Estimates, from a fitted model

# ML-estimated fundamental gap [electron volts]; ML-estimated atomic volume Ω [Å³]
LiY₇S₁₁ is 2.69 22
BiCoS is 0.14 18.3
Gd₃NbO₇ is 3.96 13.6
ScGeBS4 is 2.04 19.5
FeTeO₃ is 2.85 13.4
ErTm₀.₈Pr₀.₂O₃ is 5.62 14.1
Sr3Ca9P3Ru4O27 is 1.83 12.8
Co₄O₃ is 1.75 10.3
Ge2.1Si0.9N4 is 3.87 11.5
Zr3Zn3CdSe10 is 1.26 24
AsH₁₂C₄Br is 5.06 11.2
Pd(ClO₃)₂ is 2.38 14.7
SmErS3 is 2.22 23
Ga₂O₀.₈₃S₄.₁₇Sn₂ is 2.25 23
TlGe₀.₀₂B₃P₁.₉₈Se₁₀ is 2.17 24
Sc₀.₀₆Al₁.₉₄S₃ is 3.70 17.7
Ga₂Hg₀.₉₆Cd₀.₀₄Se₄ is 1.94 25
As₄Sn₉S₁₅ is 1.32 24
Pb(TeO₃)₂ is 2.81 13.9
Rb2CdSO5 is 4.80 16.6
Sr₃Co₂Cu₂Te₂O₅ (I4/mmm, #139) is 0.96 16.1
Ti₀.₈₃V₀.₁₇O₂ is 1.94 10.6
Li₀.₂₅TaCu₂Ag₀.₇₅S₄ is 2.60 22
Nd3LuMnS7 is 1.81 22
B2Pb2Se5 is 1.70 23
TbOF is 6.40 13.5
MgNb₃(SnO₃)₄ is 2.54 14.8
Ba₃Er₂(PO₄)₄ (Pbcn, #60) is 6.83 14.1
SrGa₂SnS₆ (P1, #1) is 2.82 24
Yb2Mo(PbO2)6 is 2.75 17.3
Li₀.₈Zn₀.₂Ge₁.₈₉Ga₀.₁₁N₃ is 3.60 11.4
RbBaAsSe4 is 2.00 32